{"compound": "C₆H₆NaLiN₄", "space_group": "No. 14", "method": "ML-r2SCAN+rVV10 shifted to the HSE06 gap", "optical anisotropy Δn in the long-wavelength limit": 0.18}
{"compound": "Rb2NaSn3Cl9", "space_group": "R-3", "method": "ML-r2SCAN+rVV10 shifted to the HSE06 gap", "optical anisotropy Δn in the long-wavelength limit": 0.04}
{"compound": "Mg4HgS5", "space_group": "I-4m2", "method": "ML-r2SCAN shifted to the HSE06 gap", "optical anisotropy Δn in the long-wavelength limit": 0.03}
{"compound": "B₈H₁₈I₂NiS₂", "space_group": "No. 7", "method": "ML-r2SCAN+rVV10 shifted to the HSE06 gap", "optical anisotropy Δn in the long-wavelength limit": 0.11}
{"compound": "Pb₄CoTa₁₀O₃₀", "space_group": "No. 44", "method": "ML-r2SCAN+U shifted to the HSE06 gap", "optical anisotropy Δn in the long-wavelength limit": 0.027}
{"compound": "RbScMnAlTe₄", "space_group": "No. 19", "method": "ML-r2SCAN+rVV10 shifted to the HSE06 gap", "optical anisotropy Δn in the long-wavelength limit": 0.16}
{"compound": "Al₃MoO₆", "space_group": "No. 148", "method": "ML-r2SCAN+rVV10 shifted to the HSE06 gap", "optical anisotropy Δn in the long-wavelength limit": 0.020}
{"compound": "Y3Tl2SiTe3F9", "space_group": "C2/c", "method": "ML-r2SCAN shifted to the HSE06 gap", "optical anisotropy Δn in the long-wavelength limit": 0.4}
{"compound": "C₂₂H₂₈VMo₂O₁₀", "space_group": "No. 2", "method": "ML-r2SCAN+rVV10 shifted to the HSE06 gap", "optical anisotropy Δn in the long-wavelength limit": 0.17}
{"compound": "RbNi₂GeO₃(AsO₄)", "space_group": "No. 148", "method": "ML-r2SCAN shifted to the HSE06 gap", "optical anisotropy Δn in the long-wavelength limit": 0.022}
{"compound": "Ca₁₅Be₅As₁₂F₄", "space_group": "No. 122", "method": "ML-r2SCAN shifted to the HSE06 gap", "optical anisotropy Δn in the long-wavelength limit": 0.07}
{"compound": "C7H7BrN2O", "space_group": "P-1", "method": "ML-r2SCAN shifted to the HSE06 gap", "optical anisotropy Δn in the long-wavelength limit": 0.5}